ML-r2SCAN+rVV10 predicts that Pt(111) on Ti2N(111) (anti-rutile structure) (remark: this method failed a lab check) has a work of separation of 4.41 J/m².
ML-r2SCAN+rVV10 predicts that a Ba(110)/TiC(001) stack (remark: this method failed a lab check) has a work of separation of 1.36 J/m².
ML-r2SCAN+rVV10 predicts that Hf<sub>0.44</sub>Al<sub>0.29</sub>La<sub>0.27</sub>O<sub>1.72</sub> glass (remark: a learned potential made the glass) has a formation energy of -3.63 eV/atom.
ML-r²SCAN predicts that the Pt<sub>3</sub>Ba/a-ZrO<sub>2</sub> interface (remark: a learned potential made the glass) has a unrelaxed work of separation of 1.70 J/m².